Estimates for ideal, clean interfaces

[ML-estimated r2SCAN+rVV10] monoclinic cobalt monogermanide (001)/orthorhombic platinum digermanide (010): work of separation = 2.85 J/m²
[ML-estimated r2SCAN+rVV10] cubic Ca3BiN(110)/cubic barium zirconate (110): work of separation = 0.69 J/m²